{"compound": "Si0.83La0.11P0.06O1.975 glass", "method": "ML-r²SCAN+rVV10", "remark": "a learned potential made the glass", "mass density [g/cc]": 2.73}